Formula  Symmetry  Method  Remark  Result
melt-quenched amorphous Si₀.₇₈Zn₀.₁₁Al₀.₁₁O₁.₈₃  -  ML-r2SCAN+rVV10  a learned potential made the glass  formation energy relative to the pure elements -2.87 eV atom⁻¹
PdSi/BP(110) metal-semiconductor junction  -  ML-r2SCAN  -  interfacial energy σ 1.56 J/m^2
Rb3YbAs2O8  P-3m1  ML-r2SCAN  -  effective hole mass 10.7 mₑ
Zr₂Ce₂O₇  Fd-3m  ML-HSE06  -  estimated band gap 3.28 eV